Formula  Symmetry  System  Functional  Remark  Result
CuZr₂As₃  Cc  (110) surface  ML-RPBE  -  surface energy 0.7 J/m²
monolayer PtTe2 on Sn(101)  -  -  ML-r2SCAN+rVV10 with HSE06 band edges  this method failed a lab check  electron barrier 0.7 eV
a-Hf₀.₈₆Ti₀.₀₇B₀.₀₇O₁.₉₆  -  -  ML-r2SCAN+rVV10  a learned potential made the glass  Young's modulus 143 GPa
Ra5Sb2O10  Cmc21  -  ML-r2SCANh  without LO-TO splitting  highest zone-center phonon 720 cm⁻¹
a-Mo₀.₇₄N₀.₁₆Co₀.₁  -  -  ML-r2SCAN meta-GGA  a learned potential made the glass  formation energy 0.1 eV/atom
a-Al₀.₇₄Ca₀.₁₆Si₀.₁O₁.₄₇  -  -  ML-r2SCAN+rVV10  a learned potential made the glass  formation energy -3.2 eV/atom
junction between KSbO₃ and BiLuO₃ (substrate: SrSn₀.₅Ti₀.₅O₃(001))  -  -  an ML model of a dielectric-dependent hybrid with spin–orbit coupling  this method failed a lab check  hole barrier from the first layer into the second -1.5 eV
Cd0.8125Mg0.1875S0.75Se0.25/Al0.6875Ga0.3125Sb on Zn0.375Cd0.625Se(001)  -  -  ML-HSE06 with spin–orbit coupling  this method failed a lab check  electron barrier from the first layer into the second 0.9 eV
Na₃CoH₅  Pm  -  ML-r2SCAN meta-GGA  without LO-TO splitting  highest zone-center phonon 1822 cm⁻¹
NaMg₂YSe₄  Cm  -  ML-r2SCAN+rVV10  without LO-TO splitting  highest zone-center phonon 299 cm⁻¹
amorphous Ga33P31Ge23W13 oxide  -  -  ML-r2SCAN+rVV10  a learned potential made the glass  Young's modulus 50 GPa
Zn₄Al₆O₁₂S  I4̄3m  -  ML-r2SCAN meta-GGA  -  hole mass 11 m_e
BaPd(PO₄)₂  R3̄  -  ML-r2SCAN meta-GGA  -  shear modulus 47 GPa
Sr2Ca5Al2  P63/mmc  -  ML-r2SCAN meta-GGA  -  shear modulus 12 GPa
MgNiRuO₄  Imma  -  ML-r2SCAN+U  -  electron effective mass 2.4 electron masses
a-Si₀.₇₄La₀.₁₈Al₀.₀₈O₁.₈₇  -  -  ML-r2SCAN meta-GGA  a learned potential made the glass  formation energy -3.1 eV/atom